formula; symmetry; theory; remark; result
In0.125Ga0.875As0.6875P0.3125/Al0.6875Ga0.3125As0.125P0.875 on GaAs(001); -; ML-HSE06 + SOC; this method failed a lab check; valence band offset of In₀.₁₂₅Ga₀.₈₇₅As₀.₆₈₇₅P₀.₃₁₂₅ with respect to Al₀.₆₈₇₅Ga₀.₃₁₂₅As₀.₁₂₅P₀.₈₇₅ 0.55 eV
amorphous Sn63In22Zn15 oxide; -; ML-r2SCAN+rVV10; a learned potential made the glass; formation energy E_f -1.74 eV atom⁻¹
SrGa₄SnO₈; P1; ML-DFT (r2SCAN); -; effective mass (holes) 4.6 m₀
β-Al0.5In0.25Ga1.25O3/β-AlGaO3 on β-Al1.5Ga0.5O3(−201); -; an ML model of a dielectric-dependent hybrid + SOC; this method failed a lab check; conduction band offset of β-AlGaO₃ with respect to β-Al₀.₅In₀.₂₅Ga₁.₂₅O₃ 0.72 eV